Approximate values: calculated results with some random noise added.

The highest transition state energy for dopant hopping that approximate HSE06 hybrid DFT assigns to F migration by the vacancy mechanism in Al2O3 (C2/m, θ-phase, on O's site, paired with a vacancy of O, charge +1) (remark: At the highest saddle the closed shell isn't the lowest electronic state) is about 3.64 eV.
The predicted highest transition state energy for dopant hopping for migration of the Cd(Mg)–V(Mg) pair in MgO (q=-2), using approximate r2SCAN meta-GGA, is about 1.43 eV.
Question: For migration of the S(O)–V(O) pair in tetragonal SnO (P4/nmm, q=+2), what is the highest transition state energy for dopant hopping in approximate r2SCAN meta-GGA? Answer: 0.30 eV.
Within the approximate r2SCAN meta-GGA approximation, the highest transition state energy for dopant hopping for Ge migration by the vacancy mechanism in C (Fd-3m, diamond-cubic, on C's site, paired with a vacancy of C, charge -2) takes the value 8.01 eV.
With approximate r2SCAN meta-GGA, the highest transition state energy for dopant hopping for migration of the Mg(Zn)–V(Zn) pair in ZnTe (q=-2) is 0.9 eV.
Note on N migration by the vacancy mechanism in ZrSiO4 (I41/amd, zircon-type, on O's site, paired with a vacancy of O, charge -1) (remark: At the highest saddle the closed shell isn't the lowest electronic state): highest transition state energy for dopant hopping with approximate r2SCAN meta-GGA is about 4.26 eV.
